Task: estimate the ML-r²SCAN result for Ti₄Mo₃Al (space group P4/mmm, tetragonal).
Answer: degree of spin polarisation at the Fermi energy 0 %